Output of a DFT surrogate for materials that may not exist (not simulated directly)

Formula, Space group, System, Theory, Remark, Result
Cd2HgSeS2, "Cmc2_1, no. 36", "Na_Hg center, in the growth that favours it most", ML-r²SCAN+rVV10 with HSE06 band edges, further charges may be stable, formation energy with Fermi level in mid gap 0.60 eV
strontium magnesium molybdate, "I4/m, no. 87", "La_Sr center, in the growth that favours it most", ML-r²SCAN with HSE06 band edges, further charges may be stable, formation energy with Fermi level in mid gap -1.45 eV
ordered Hg0.4Zn0.6Te, "C2, no. 5", Te_Hg center, "an ML model of the study of a defect (r²SCAN+rVV10, against HSE06's band edges)", further charges may be stable, "defect's formation energy in mid-gap, under the growth that favours it 1.48 eV"
Ga2In2SiTe4, "C2, no. 5", "Ga_Si center, in the growth that favours it most", ML-r²SCAN+rVV10 with HSE06 band edges, further charges may be stable, formation energy with Fermi level in mid gap 0.08 eV
AlN, P63mc, "Co on Al's site, in the growth that favours it most", ML-r²SCAN with HSE06 band edges, further charges may be stable, formation energy with Fermi level in mid gap 2.34 eV
Ca2TiSnSi2O10, P-1, "Al on Ti's site, in the growth that favours it most", ML-r²SCAN with HSE06 band edges, further charges may be stable, formation energy with Fermi level in mid gap 0.53 eV
HgCu2SiTe3Se, "Cm, no. 8", "F_Se center, in the growth that favours it most", ML-r²SCAN+rVV10 with HSE06 band edges, further charges may be stable, formation energy with Fermi level in mid gap 1.58 eV
H9Si3N, P-1, "C on N's site, in the growth that favours it most", ML-r²SCAN with HSE06 band edges, further charges may be stable, formation energy with Fermi level in mid gap 1.47 eV
GaLu5O9, "P-1, no. 2", "V_O center, in the growth that favours it most", ML-r²SCAN with HSE06 band edges, further charges may be stable, formation energy with Fermi level in mid gap 1.41 eV
SnSrAsP, "I2_12_12_1, no. 24", "P_As center, in the growth that favours it most", ML-r²SCAN+rVV10 with HSE06 band edges, further charges may be stable, formation energy with Fermi level in mid gap 0.05 eV
HgCd2Se3, Cc, "Ag on Cd's site, in the growth that favours it most", ML-r²SCAN+rVV10 with HSE06 band edges, further charges may be stable, formation energy with Fermi level in mid gap 0.59 eV
AgMgInF6, P42nm, "Pr on Mg's site, in the growth that favours it most", ML-r²SCAN with HSE06 band edges, further charges may be stable, formation energy with Fermi level in mid gap 1.93 eV